Machine-learning estimates, not calculations

ML-HSE gives a beryllium–gallium defect pair (BeSi–GaSi) in quartz (O2Si) [P3_221] (remark: shallow levels aren't counted) an E_CBM - E(-2/-3) of 2.99 eV.
ML-HSE predicts that a sodium–strontium defect pair (NaHf–SrHf) in ferroelectric orthorhombic HfO2 (remark: shallow levels aren't counted) has an E_CBM - E(0/-1) of 5.05 eV.
ML-predicted HSE gives a molybdenum–scandium defect pair (MoZr–ScZr) in m-O2Zr (remark: shallow levels aren't counted) an E_CBM - E(+1/0) of 2.28 eV.
ML-HSE gives an iron–sulfur defect pair (FeSi–SO) in zircon-type HfO4Si (remark: shallow levels aren't counted) an E_CBM - E(+1/0) of 4.8 eV.
estimated HSE predicts that an arsenic–chromium defect pair (As_Si–Cr_i) in 4H-CSi (remark: shallow levels aren't counted) has an E_CBM - E(+3/+2) of 2.76 eV.
ML-estimated HSE gives Ga on Al's site next to P on N's site in wurtzite AlN [P63mc] (remark: shallow levels aren't counted) an E_CBM - E(+3/+2) of 5.35 eV.
ML-predicted HSE gives a tin–vacancy defect pair (SnAl–VAl) in corundum (Al2O3) (remark: shallow levels aren't counted) an E_CBM - E(+2/+1) of 7.55 eV.
surrogate HSE gives a boron–scandium defect pair (BN–ScB) in h-BN [P6_3/mmc] (remark: shallow levels aren't counted) an E_CBM - E(+2/+1) of 4.33 eV.
ML-predicted HSE gives a barium–vacancy defect pair (BaGa–VGa) in GaN (remark: shallow levels aren't counted) an E_CBM - E(0/-1) of 1.45 eV.
estimated HSE predicts that Zr on Ga's site next to a vacancy of Ga in zinc-blende GaAs [F-43m] (remark: shallow levels aren't counted) has an E_CBM - E(0/-1) of 1.15 eV.
estimated HSE gives F on Sb's site next to Nb on Ga's site in zinc-blende GaSb [F-43m] (remark: shallow levels aren't counted) an E_CBM - E(+2/0) of 0.52 eV.
ML-HSE predicts that C on Zr's site next to K on Zr's site in HfZrO4 [Pc] (an ordered alloy) (remark: shallow levels aren't counted) has an E_CBM - E(+1/0) of 4.42 eV.
estimated HSE predicts that a lithium–niobium defect pair (LiLa–NbAl) in rhombohedral AlLaO3 (remark: shallow levels aren't counted) has an E_CBM - E(+2/+1) of 4.98 eV.
estimated HSE predicts that a fluorine–strontium defect pair (FO–SrY) in cubic O3Y2 [Ia-3] (remark: shallow levels aren't counted) has an E_CBM - E(+1/0) of 5.34 eV.
surrogate HSE predicts that Cd on Ge's site next to La on Ge's site in rutile GeO2 [P42/mnm] (remark: shallow levels aren't counted) has an E_CBM - E(-2/-3) of 1.67 eV.
ML-estimated HSE predicts that Nb on Mo's site next to a vacancy of S in 2H-MoS2 [P63/mmc] (remark: shallow levels aren't counted) has an E_CBM - E(-1/-2) of 0.1 eV.
ML-estimated HSE gives Se on Zn's site next to W on Zn's site in zinc-blende ZnSe [F-43m] (remark: shallow levels aren't counted) an E_CBM - E(+1/0) of 1.03 eV.
surrogate HSE predicts that Mg on Sn's site next to N on O's site in rutile SnO2 [P42/mnm] (remark: shallow levels aren't counted) has an E_CBM - E(+3/+2) of 1.61 eV.
ML-HSE predicts that an arsenic–potassium defect pair (As_O–K_i) in A-type La2O3 (remark: shallow levels aren't counted) has an E_CBM - E(+6/+4) of 3.66 eV.
ML-HSE predicts that Ca on Si's site next to N on O's site in ZrSiO4 [I41/amd] (remark: shallow levels aren't counted) has an E_CBM - E(+4/+3) of 5.39 eV.
ML-estimated HSE gives an antimony–manganese defect pair (Sb_Si–Mn_i) in Si (remark: shallow levels aren't counted) an E_CBM - E(+1/0) of 0.13 eV.
ML-predicted HSE predicts that a beryllium–copper defect pair (BeAl–CuAl) in AlAs (remark: shallow levels aren't counted) has an E_CBM - E(-2/-3) of 0.69 eV.